Surrogate-model predictions

Crystal	Theory	Remark	Work of separation W_sep [J m-2]
SrZnF₄(001) on a CaS(100) substrate	ML-r²SCAN+rVV10	-	1.08
TaSe₃(101̄) on a Ni(111) substrate	ML-r²SCAN+rVV10	-	1.28
VIr₃(111) on a TaTe₂(201̄) substrate	ML-r²SCAN+rVV10	-	1.62
TaB(111)/W(110) interface	ML-r²SCAN+rVV10	this method has passed no lab check, and failed one on pairs that react	5.32
Fm-3m Ag(111) on Immm RbO(001)	ML-r²SCAN+rVV10	this method failed a lab check: work of separation	0.43
P-6m2 WC(10-10) on Cmcm CrB(111)	ML-r²SCAN+rVV10	-	4.56
N-terminated tungsten carbide-type TaN(0001)/Pd(111) interface	ML-r²SCAN+rVV10	this method has passed no lab check, and failed one on pairs that react	2.51
MgH₂(110) on a Ba₂BiSbO₆(011̄2) substrate	ML-r²SCAN+rVV10	-	0.96
Cu₂CdGeTe₄(001) on a cubic SrZrO₃(110) substrate	ML-r²SCAN+rVV10	-	0.66
LaRh(111) on a Cu(100) substrate	ML-r²SCAN+rVV10	-	2.46
Ibam Ti6Ge5(010) on I41md NbAs(001)	ML-r²SCAN+rVV10	-	3.89
I41/amd MoB(001) on Im-3m Na(100)	ML-r²SCAN+rVV10	-	1.35